La4In3Ge (space group P4/mmm, #123) by ML-r²SCAN => hyperbolic window width 0.000 eV
Ca3Ga12Bi3Pt2Rh4 (space group Pmmm, #47) by ML-r²SCAN => hyperbolic window width 0.000 eV
Ca2Pt3GaSn4 (space group P-4m2, #115) by ML-r²SCAN => hyperbolic window width 0.000 eV
Mg4AlZnAg3Pt12 (space group Cmmm, #65) by ML-r²SCAN => hyperbolic window width 0.000 eV
AgAu2Si6 (space group C2/m) by ML-r²SCAN => hyperbolic window width 0.001 eV
Y5Pd (space group P4/mmm, #123) by ML-r²SCAN => hyperbolic window width 0.000 eV
AuSi6 (space group Cmcm, #63) by ML-r²SCAN => hyperbolic window width 0.116 eV
MgTi2Ir2 (space group P4/mbm, #127) by ML-r²SCAN => hyperbolic window width 0.000 eV
V12Zn12In2Ga3Ir3 (space group Cmm2) by ML-r²SCAN => hyperbolic window width 0.000 eV
Nb6Ti2Ga (space group Fmmm, #69) by ML-r2SCAN+rVV10 => hyperbolic window width 0.000 eV
Mg5In2Ga (space group Pbam) by ML-r²SCAN => hyperbolic window width 0.000 eV
Sc5PdZn2 (space group I4/mcm, #140) by ML-r²SCAN => hyperbolic window width 0.000 eV
As6Au5Hf (space group Immm) by ML-r²SCAN => hyperbolic window width 0.000 eV
La8Sc8ZnTe12 (space group P321, #150) by ML-r²SCAN => hyperbolic window width 0.000 eV
CaCu5Bi7 (space group Imm2, #44) by ML-r²SCAN => hyperbolic window width 0.000 eV
Li2ScGe2 (space group I4/mmm, #139) by ML-r²SCAN => hyperbolic window width 0.014 eV